Output of a DFT surrogate for materials that may not exist (not calculations).

Compound; Symmetry; Case; Method; Result
Na9Ca9B3As8P4; P63mc, #186; at 300 K; ML-DFT (r2SCAN); monoisotopic lattice thermal conductivity 1.07 W/(m K)
AgGaTeS; I212121, #24; at 300 K; ML-DFT (r2SCAN); monoisotopic lattice thermal conductivity 0.62 W/(m K)
Sr6ZnNi2Sb3O18; Pbca; at 300 K; ML-DFT (r2SCAN); monoisotopic lattice thermal conductivity 2.00 W/(m K)
Sc3TiZnGa2N7; P21, #4; temperature: 300; ML-DFT (r2SCAN); lattice contribution to the thermal conductivity at 300 K (directional average, single isotope per element, r2SCAN + BTE) 20.3 W/(m K)
FeGaF6; R-3; at 300 K; ML-r2SCAN+U; monoisotopic lattice thermal conductivity 8.6 W/(m K)
Mn8O10Cl3; P1, #1; at 300 K; ML-r2SCAN+U; monoisotopic lattice thermal conductivity 4.7 W/(m K)
K2NiC2; P-3m1, #164; at 300 K; ML-DFT (r2SCAN); monoisotopic lattice thermal conductivity 8.6 W/(m K)
CsK2AcI6; R3, #146; at 300 K; ML-r2SCAN+rVV10; monoisotopic lattice thermal conductivity 0.288 W/(m K)
HfTi2O6; P21/c; at 300 K; ML-DFT (r2SCAN); monoisotopic lattice thermal conductivity 4.3 W/(m K)
AcNi2SbO6; P-3m1, #164; at 300 K; ML-r2SCAN+U; monoisotopic lattice thermal conductivity 7.6 W/(m K)
SiAgBO4; Pnma; -; ML-DFT (r2SCAN); lattice contribution to the thermal conductivity at 300 K (directional average, single isotope per element, r2SCAN + BTE) 4.4 W/(m K)
Ac2Ge3Te6; R3m, #160; at 300 K; ML-r2SCAN+rVV10; monoisotopic lattice thermal conductivity 0.74 W/(m K)
Y3Ni2SnI15; P3112; at 300 K; ML-r2SCAN+rVV10; monoisotopic lattice thermal conductivity 0.41 W/(m K)
ThAuIn; F-43m, #216; temperature: 300; ML-DFT (r2SCAN); lattice contribution to the thermal conductivity at 300 K (directional average, single isotope per element, r2SCAN + BTE) 5.4 W/(m K)
MgZn5As4; I41cd, #110; -; ML-DFT (r2SCAN); lattice contribution to the thermal conductivity at 300 K (directional average, single isotope per element, r2SCAN + BTE) 1.21 W/(m K)
MgGeSbP; Cc, #9; -; ML-DFT (r2SCAN); lattice contribution to the thermal conductivity at 300 K (directional average, single isotope per element, r2SCAN + BTE) 10.0 W/(m K)
SrBi2Te4; R-3m, #166; at 300 K; ML-DFT (r2SCAN); monoisotopic lattice thermal conductivity 1.69 W/(m K)
RbNaSe; P4/nmm, #129; at 300 K; ML-r2SCAN+rVV10; monoisotopic lattice thermal conductivity 1.84 W/(m K)
lutetium orthoaluminate; C2/m, #12; -; ML-DFT (r2SCAN); lattice contribution to the thermal conductivity at 300 K (directional average, single isotope per element, r2SCAN + BTE) 14.2 W/(m K)
platinum disulphide; Fd-3m, #227; temperature: 300; ML-DFT (r2SCAN); lattice contribution to the thermal conductivity at 300 K (directional average, single isotope per element, r2SCAN + BTE) 44 W/(m K)
gold(III) phosphate; C2/c, #15; -; ML-DFT (r2SCAN); lattice contribution to the thermal conductivity at 300 K (directional average, single isotope per element, r2SCAN + BTE) 11.5 W/(m K)
CaSn4S5; R-3m, #166; -; ML-r2SCAN+rVV10; lattice contribution to the thermal conductivity at 300 K (directional average, single isotope per element, r2SCAN + BTE) 1.22 W/(m K)
Na2CaGeO4; I-42m, #121; -; ML-r2SCAN+rVV10; lattice contribution to the thermal conductivity at 300 K (directional average, single isotope per element, r2SCAN + BTE) 5.1 W/(m K)
BaSr2V6Ni6O24; P212121, #19; at 300 K; ML-DFT (r2SCAN); monoisotopic lattice thermal conductivity 2.18 W/(m K)
Ag2ZnCeO4; I-4, #82; -; ML-r2SCAN+rVV10; lattice contribution to the thermal conductivity at 300 K (directional average, single isotope per element, r2SCAN + BTE) 1.05 W/(m K)
erbium ruthenate; Fd-3m, #227; temperature: 300; ML-DFT (r2SCAN); lattice contribution to the thermal conductivity at 300 K (directional average, single isotope per element, r2SCAN + BTE) 4.3 W/(m K)
K4Ba2Mg4BeO9; P1, #1; at 300 K; ML-DFT (r2SCAN); monoisotopic lattice thermal conductivity 1.62 W/(m K)
BaRhHf7O16; P1, #1; at 300 K; ML-DFT (r2SCAN); monoisotopic lattice thermal conductivity 3.6 W/(m K)
TiZr7O16; P1, #1; -; ML-DFT (r2SCAN); lattice contribution to the thermal conductivity at 300 K (directional average, single isotope per element, r2SCAN + BTE) 4.5 W/(m K)
Lu2GeO5; C2/c; temperature: 300; ML-DFT (r2SCAN); lattice contribution to the thermal conductivity at 300 K (directional average, single isotope per element, r2SCAN + BTE) 2.89 W/(m K)
YFeSc2O6; P-1, #2; at 300 K; ML-r2SCAN+U; monoisotopic lattice thermal conductivity 6.4 W/(m K)
Bi2Te2Se; R-3m, #166; at 300 K; ML-r2SCAN+rVV10; monoisotopic lattice thermal conductivity 2.00 W/(m K)